1. Ba2Pd4ZnSb3 (P-4m2): ML-r2SCAN+rVV10 bulk resistivity times mean free path along the axis where the product is largest 35.6 ×10⁻¹⁶ Ω m²
2. YPtAsO (P4/nmm): ML-r2SCAN meta-GGA bulk resistivity times mean free path along the axis where the product is largest 205 ×10⁻¹⁶ Ω m²
3. MgRu2B6 (Immm): ML-r2SCAN meta-GGA bulk resistivity times mean free path along the axis where the product is largest 25.8 ×10⁻¹⁶ Ω m²
4. LaAg4Ga2 (P42/mnm): ML-r2SCAN meta-GGA bulk resistivity times mean free path along the axis where the product is largest 19.2 ×10⁻¹⁶ Ω m²
5. SrCa8Pd6 (R-3): ML-r2SCAN meta-GGA bulk resistivity times mean free path along the axis where the product is largest 32.5 ×10⁻¹⁶ Ω m²
6. In2PtSi (P21/m): ML-r2SCAN meta-GGA bulk resistivity times mean free path along the axis where the product is largest 18.7 ×10⁻¹⁶ Ω m²
7. La9Mg9In6Pd14 (P4/mbm): ML-r2SCAN meta-GGA bulk resistivity times mean free path along the axis where the product is largest 42.7 ×10⁻¹⁶ Ω m²
8. Y3Ni2Au (P4/mmm): ML-r2SCAN meta-GGA bulk resistivity times mean free path along the axis where the product is largest 11.9 ×10⁻¹⁶ Ω m²